Machine-learning estimates, not calculations

| formula | symmetry | system | functional | remark | result |
|---|---|---|---|---|---|
| molybdenite (MoS$_{2}$) | P6$_{3}$/mmc | lanthanum-tantalum pair (LaMo–TaMo) | surrogate DFT-HSE06 | - | binding energy E$_{b}$ (energy cost of separating the pair) for La$_\text{Mo}$′ + Ta$_\text{Mo}$′ -> (La$_\text{Mo}$–Ta$_\text{Mo}$)′′ -0.48 eV |
| bcc Ta | Im$\bar{3}$m | V$_\text{Ta}$-mediated O$_\text{Ta}$ diffusion | estimated DFT-r2SCAN | - | migration barrier 1.24 eV |
| zinc blende ZnTe | F$\bar{4}$3m | fluorine hopping between interstitial positions, singly positive | ML-DFT-r2SCAN | - | migration barrier 0.72 eV |
| wurtzite ZnO | - | phosphorus-tin pair (PO–SnZn) | ML-DFT-HSE06 | - | binding energy E$_{b}$ (energy cost of separating the pair) for P$_\text{O}^{×}$ + Sn$_\text{Zn}^{••}$ -> (P$_\text{O}$–Sn$_\text{Zn}$)$^{••}$ 0.54 eV |
| baddeleyite-type HfO$_{2}$ | - | carbon-fluorine pair (CHf–FO) | surrogate DFT-HSE06 | - | binding energy E$_{b}$ (energy cost of separating the pair) for neutral defects 2.18 eV |
| monoclinic ZrO$_{2}$ | P2$_{1}$/c | iron hopping between interstitial positions, doubly positive | estimated DFT-HSE06 | - | migration barrier 3.04 eV |
| C | Fd-3m | Co on C's site next to interstitial C | ML-DFT-HSE06 | shallow levels aren't counted | (−1/−2) thermodynamic transition level above the valence band edge 4.97 eV |
| alpha-SnO | P4/nmm | tungsten-beryllium pair (W$_\text{Sn}$–Be$_\text{i}$) | surrogate DFT-HSE06 | shallow levels aren't counted | (+2/+1) thermodynamic transition level above the valence band edge 0.6 eV |
| 4H-SiC | P6$_{3}$mc | cobalt hopping between interstitial positions, triply positive | ML-predicted DFT-r2SCAN | - | migration barrier 3.29 eV |
| bulk 2H-WSe$_{2}$ | P6$_{3}$/mmc | lanthanum hopping between interstitial positions, triply positive | ML-DFT-HSE06 | - | migration barrier 1.65 eV |
| diamond-cubic Ge | - | tellurium-lithium pair (Te$_\text{Ge}$–Li$_\text{i}$) | ML-predicted DFT-HSE06 | - | binding energy E$_{b}$ (energy cost of separating the pair) for Te$_\text{Ge}^{••}$ + Li$_\text{i}^{•}$ -> (Te$_\text{Ge}$–Li$_\text{i}$)$^{•••}$ -0.56 eV |
| α-Al$_{2}$O$_{3}$ | - | magnesium-tin pair (MgAl–SnAl) | ML-predicted DFT-HSE06 | - | binding energy E$_{b}$ (energy cost of separating the pair) for Mg$_\text{Al}^{×}$ + Sn$_\text{Al}^{•}$ -> (Mg$_\text{Al}$–Sn$_\text{Al}$)$^{•}$ 0.15 eV |
| Si$_{2}$N$_{2}$O | Cmc2$_{1}$ | molybdenum-antimony pair (MoSi–SbSi) | ML-predicted DFT-HSE06 | shallow levels aren't counted | (+1/−1) thermodynamic transition level above the valence band edge 3.82 eV |
| monoclinic Ga$_{2}$O$_{3}$ | - | tellurium-carbon pair (Te$_\text{O}$–C$_\text{i}$) | surrogate DFT-HSE06 | - | binding energy E$_{b}$ (energy cost of separating the pair) for neutral defects 0.3 eV |
| beta-Si$_{3}$N$_{4}$ | P6$_{3}$/m | calcium-nitrogen pair (Ca$_\text{Si}$–N$_\text{i}$) | ML-predicted DFT-HSE06 | shallow levels aren't counted | (+3/+2) thermodynamic transition level above the valence band edge 0.27 eV |
| diamond cubic Si | - | germanium-oxygen pair (GeSi–OSi) | ML-estimated DFT-HSE06 | - | binding energy E$_{b}$ (energy cost of separating the pair) for Ge$_\text{Si}^{×}$ + O$_\text{Si}^{×}$ -> (Ge$_\text{Si}$–O$_\text{Si}$)$^{×}$ 0.45 eV |
| zinc blende GaP | F$\bar{4}$3m | selenium-vacancy pair (SeP–VP) | estimated DFT-HSE06 | - | binding energy E$_{b}$ (energy cost of separating the pair) for Se$_\text{P}^{•}$ + V$_\text{P}$′′ -> (Se$_\text{P}$–V$_\text{P}$)′ 0.97 eV |
| α-quartz SiO$_{2}$ | P3$_{2}$21 | copper hopping between interstitial positions, net charge 0 | ML-estimated DFT-r2SCAN | - | migration barrier 0.14 eV |
| InGaZnO4 | P2/m | S on O's site next to W on In's site, an ordered alloy | ML-DFT-HSE06 | - | binding energy E$_{b}$ (energy cost of separating the pair) for neutral defects 0.09 eV |
| rutile SnO$_{2}$ | - | tungsten-nickel pair (W$_\text{Sn}$–Ni$_\text{i}$) | ML-estimated DFT-HSE06 | - | binding energy E$_{b}$ (energy cost of separating the pair) for W$_\text{Sn}^{••}$ + Ni$_\text{i}^{•}$ -> (W$_\text{Sn}$–Ni$_\text{i}$)$^{•••}$ -0.79 eV |
| zinc blende AlAs | F$\bar{4}$3m | oxygen hopping between interstitial positions, net charge 0 | ML-DFT-HSE06 | - | migration barrier 2.24 eV |
| zinc blende CdTe | F$\bar{4}$3m | indium hopping between interstitial positions, triply positive | ML-estimated DFT-HSE06 | - | migration barrier 1.05 eV |
| HfZrO4 | Pc | Cu on Hf's site next to In on Hf's site, an ordered alloy | ML-DFT-HSE06 | - | binding energy E$_{b}$ (energy cost of separating the pair) for Cu$_\text{Hf}$′′′ + In$_\text{Hf}$′ -> (Cu$_\text{Hf}$–In$_\text{Hf}$)′′′′ -0.22 eV |
| wurtzite GaN | P63mc | Hf on Ga's site next to Mn on Ga's site | ML-estimated DFT-HSE06 | shallow levels aren't counted | (+2/+1) thermodynamic transition level above the valence band edge 0.41 eV |